Machine-learning estimates, not calculations

{"compound": "β-Ga2O3", "system": "single Mn interstitial and the Li_Ga substitutional defect on neighbouring sites", "method": "ML-predicted HSE06", "binding energy of the pair in charge state +2 [eV]": 2.95}
{"compound": "Y3Al5O12", "space_group": "Ia-3d", "system": "Br migration by the interstitial mechanism, garnet, charge -1", "method": "ML-r2SCAN", "kinetic barrier to long-range diffusion [eV]": 1.06}